- gallium telluride monolayer/zirconium carbide (100) interface: ML-r2SCAN+rVV10 with HSE06 band edges (remark: this method failed a lab check) barrier height ΦBn 0.49 eV
- bismuth selenide monolayer/copper (100) interface: ML-r2SCAN+rVV10 with HSE06 band edges (remark: this method failed a lab check) barrier height ΦBn -0.80 eV
- α-In2Se3 monolayer (octahedral indium down)/gold (100) interface: ML-r2SCAN+rVV10 with HSE06 band edges (remark: this method failed a lab check) barrier height ΦBn -0.44 eV
- monolayer InSe on PdTe2: ML-r2SCAN+rVV10 with HSE06 band edges (remark: this method failed a lab check) barrier height ΦBn 0.66 eV
- zirconium trisulfide monolayer/aluminum (110) interface: ML-r2SCAN+rVV10 with HSE06 band edges (remark: this method failed a lab check) barrier height ΦBn 0.09 eV
- bismuth oxyiodide monolayer/gallium (010) interface: ML-r2SCAN+rVV10 with HSE06 band edges (remark: this method failed a lab check) barrier height ΦBn -0.36 eV
- bismuth oxyiodide monolayer/cadmium (10-10) interface: ML-r2SCAN+rVV10 with HSE06 band edges (remark: this method failed a lab check) barrier height ΦBn -0.42 eV
- MoSi2N4 monolayer/palladium (100) interface: ML-r2SCAN+rVV10 with HSE06 band edges (remark: this method failed a lab check) barrier height ΦBn 0.50 eV
- MoSi2N4 monolayer/aluminum (100) interface: ML-r2SCAN+rVV10 with HSE06 band edges (remark: this method failed a lab check) barrier height ΦBn 0.65 eV
- monolayer InSe on NbC(100): ML-r2SCAN+rVV10 with HSE06 band edges (remark: this method failed a lab check) barrier height ΦBn -0.02 eV
- indium monoselenide monolayer/antimony (0001) interface: ML-r2SCAN+rVV10 with HSE06 band edges (remark: this method failed a lab check) barrier height ΦBn 0.39 eV
- monolayer Bi2Te3 on Ga(010): ML-r2SCAN+rVV10 with HSE06 band edges (remark: this method failed a lab check) barrier height ΦBn -0.73 eV
- MoSSe monolayer (Se side down)/antimony (0001) interface: ML-r2SCAN+rVV10 with HSE06 band edges (remark: this method failed a lab check) barrier height ΦBn 0.51 eV
- tin monosulfide monolayer/tantalum carbide (100) interface: ML-r2SCAN+rVV10 with HSE06 band edges (remark: this method failed a lab check) barrier height ΦBn 0.54 eV
- tungsten disulfide monolayer/ruthenium (10-10) interface: ML-r2SCAN+rVV10 with HSE06 band edges (remark: this method failed a lab check) barrier height ΦBn 0.87 eV
- bismuth oxyiodide monolayer/vanadium nitride (100) interface: ML-r2SCAN+rVV10 with HSE06 band edges (remark: this method failed a lab check) barrier height ΦBn -0.51 eV
- monolayer MoSSe (S side down) on TiTe2: ML-r2SCAN+rVV10 with HSE06 band edges (remark: this method failed a lab check) barrier height ΦBn 0.63 eV
- tin disulfide monolayer/cobalt (0001) interface: ML-r2SCAN+rVV10 with HSE06 band edges (remark: this method failed a lab check) barrier height ΦBn 0.40 eV
- tungsten diselenide monolayer/molybdenum disilicide (110) interface: ML-r2SCAN+rVV10 with HSE06 band edges (remark: this method failed a lab check) barrier height ΦBn 0.58 eV
- tin selenide monolayer/rhodium (110) interface: ML-r2SCAN+rVV10 with HSE06 band edges (remark: this method failed a lab check) barrier height ΦBn 0.58 eV
- platinum diselenide monolayer/tin (100) interface: ML-r2SCAN+rVV10 with HSE06 band edges (remark: this method failed a lab check) barrier height ΦBn 0.71 eV
- lead iodide monolayer/titanium nitride (110) interface: ML-r2SCAN+rVV10 with HSE06 band edges (remark: this method failed a lab check) barrier height ΦBn 0.61 eV
- MoSi2N4 monolayer/hafnium (0001) interface: ML-r2SCAN+rVV10 with HSE06 band edges (remark: this method failed a lab check) barrier height ΦBn 0.14 eV
- α-In2Se3 monolayer (octahedral indium down)/cobalt (0001) interface: ML-r2SCAN+rVV10 with HSE06 band edges (remark: this method failed a lab check) barrier height ΦBn -0.31 eV